Crystal	Theory	Remark	Young's modulus [GPa]
glassy 81.7GeO2·18.3Ta2O5	ML-r²SCAN+rVV10	a learned potential made the glass	62
non-crystalline Ir71La29	ML-DFT (r2SCAN)	a learned potential made the glass; the modulus is about 15% above a fully relaxed glass's	89